Compound & Space group & Case & Method & Remark & Result \\
\hline
antifluorite diiridium phosphide (100)/hexagonal dysprosium(0001) stack & - & - & ML-r2SCAN+rVV10 & this method failed a lab check & interfacial work of separation 5.34 J/m2 \\
a-SiO$_{2}$/(Sn,V)O$_{x}$/a-HfO$_{2}$ (Sn:V = 75:25 in the interlayer) & - & - & ML-r2SCAN meta-GGA & a learned potential made the glass; this method failed a lab check; the HfO2 is largely crystalline & threshold voltage shift -0.080 V \\
BaDyAgSe3 & P2/c & - & ML-r2SCAN+rVV10 & without LO-TO splitting & top zone-centre optical mode 185 cm-1 \\
Rh$_{2}$Sn/H-terminated diamond(111) & - & - & ML-r2SCAN with HSE06 band edges & this method failed a lab check & electron barrier height 4.77 eV \\
ZrAlIn(10$\bar{1}$0) surface & #189 & - & ML-r2SCAN meta-GGA & - & E$_{vac}$ − E$_{F}$ 4.10 eV \\
β-(In$_{x}$Ga$_{1-x}$)$_{2}$O$_{3}$ (x = 0.25)/β-Al$_{1.5}$In$_{0.25}$Ga$_{0.25}$O$_{3}$ heterostructure on a (001) β-Al$_{1.25}$Ga$_{0.75}$O$_{3}$ substrate & - & - & an ML model of a dielectric-dependent hybrid + SOC & this method failed a lab check & band offset CBM(β-Al$_{1.5}$In$_{0.25}$Ga$_{0.25}$O$_{3}$) − CBM(β-In$_{0.5}$Ga$_{1.5}$O$_{3}$) 1.35 eV \\
SiSbSe glass (atomic ratio Si:Sb:Se = 28:22:50) & - & - & ML-r2SCAN+D3 & a learned potential made the glass & ΔE$_{f}$ -0.21 eV atom⁻¹ \\
AuIn3O6 & Fmm2 & (210) surface, from the bulk band edges & ML-r2SCAN meta-GGA & - & ionisation energy 6.67 eV \\
Sr3Sc2N4 & Pnna & - & ML-r2SCAN meta-GGA & - & ε(0) 19.4 \\
ZrN & #225 & neutral N monovacancy, nitrogen-rich environment & ML-r2SCAN meta-GGA & - & formation energy 3.55 eV \\
a-ZrO$_{2}$ with a largely disordered Pt$_{3}$Zr overlayer & - & - & ML-r2SCAN meta-GGA & a learned potential made the glass; this method failed a lab check & gate electrode EWF 4.28 eV \\
Fe & #141 & isolated Cr impurity & ML-r2SCAN meta-GGA & - & heat of solution ΔH$_{sol}$ from the pure element 0.15 eV \\
NiPt$_{3}$Sn$_{4}$ & #164 & - & ML-r2SCAN meta-GGA & - & elastic shear modulus 49 GPa \\
Al–Si–Hf–La–O–N glass (23.4 at.% Al, 6.1 at.% Si, 5.7 at.% Hf, 5.3 at.% La, 45.9 at.% O and 13.7 at.% N) & - & - & ML-r2SCAN meta-GGA & a learned potential made the glass & DC dielectric constant 12.5 \\
SrMoS$_{4}$(20$\bar{1}$) surface & #12 & - & ML-r2SCAN meta-GGA & - & surface energy σ 0.13 J/m2 \\
amorphous Ge27Ga28Se33Te12 & - & - & an ML model of a learned potential & - & mass density 4.82 g cm⁻³ \\
a-ZrO$_{2}$ with an In$_{3}$Zr overlayer & - & - & ML-r2SCAN meta-GGA & a learned potential made the glass; this method failed a lab check & gate electrode EWF 3.93 eV \\
Li$_{2}$MgCdP$_{2}$ & #122 & H interstitial & ML-DD-RSH-CAM & further charges may be stable & (+1/0) thermodynamic transition level above the valence band edge 1.45 eV \\
GaAsSe glass (atomic ratio Ga:As:Se = 23:10:67) & - & - & ML-r2SCAN+D3 & a learned potential made the glass & predicted energy gap excluding band tails 1.51 eV \\
rhodium silicide/c-BN(110) & - & - & ML-r2SCAN with HSE06 band edges & this method failed a lab check & electron barrier height 2.79 eV \\
CdMgSe$_{2}$ & #33 & Se-on-Cd antisite & ML-HSE06 hybrid DFT & further charges may be stable & (+1/0) thermodynamic transition level above the valence band edge 0.71 eV \\
a-HfO$_{2}$ with a crystalline Ir$_{3}$Sc overlayer & - & - & ML-r2SCAN meta-GGA & a learned potential made the glass; this method failed a lab check & gate electrode EWF 4.34 eV \\
CeHfZn & P4/nmm & - & ML-r2SCAN meta-GGA & - & unscreened plasma frequency 3.00 eV \\
Si–Hf–Mg–O glass (18.2 at.% Si, 11.9 at.% Hf, 4.9 at.% Mg and 65 at.% O) & - & - & ML-r2SCAN+rVV10 & a learned potential made the glass & energy of formation -3.21 eV atom⁻¹ \\
Ni$_{3}$Sn$_{4}$/aluminum phosphide (001) & - & - & ML-r2SCAN with HSE06 band edges & this method failed a lab check & electron barrier height 0.81 eV \\
Sr$_{2}$CrNbO$_{6}$ & #12 & - & ML-r2SCAN+U & - & elastic shear modulus 90 GPa \\
a-HfO$_{2}$ with a crystalline W$_{3}$Zr overlayer & - & - & ML-r2SCAN meta-GGA & a learned potential made the glass; this method failed a lab check & gate electrode EWF 3.72 eV \\
SrZn$_{11}$As$_{2}$P$_{6}$ & #50 & - & ML-TASK & - & predicted E$_{gap}$ 1.02 eV \\
ZrRu2 on Si(110) & - & - & ML-r2SCAN meta-GGA & - & interfacial energy γ -0.34 J/m2 \\
β-Al$_{0.75}$In$_{0.5}$Ga$_{0.75}$O$_{3}$/β-Al$_{1.25}$In$_{0.25}$Ga$_{0.5}$O$_{3}$ heterostructure on a (001) β-Al$_{0.5}$Ga$_{1.5}$O$_{3}$ substrate & - & - & an ML model of a dielectric-dependent hybrid + SOC & this method failed a lab check & band offset CBM(β-Al$_{1.25}$In$_{0.25}$Ga$_{0.5}$O$_{3}$) − CBM(β-Al$_{0.75}$In$_{0.5}$Ga$_{0.75}$O$_{3}$) 0.66 eV \\
hexagonal gallium nitride (11$\bar{2}$0) contacted by hexagonal magnesium(0001) & - & - & ML-r2SCAN+rVV10 with HSE06 band edges & this method failed a lab check & electron barrier height 1.14 eV \\
In$_{0.75}$Al$_{0.1875}$Ga$_{0.0625}$As/In$_{0.8125}$Al$_{0.1875}$As$_{0.25}$P$_{0.75}$ heterostructure on a (001) InP substrate & - & - & ML-HSE06 + SOC & this method failed a lab check & band offset VBM(In$_{0.75}$Al$_{0.1875}$Ga$_{0.0625}$As) − VBM(In$_{0.8125}$Al$_{0.1875}$As$_{0.25}$P$_{0.75}$) 0.37 eV \\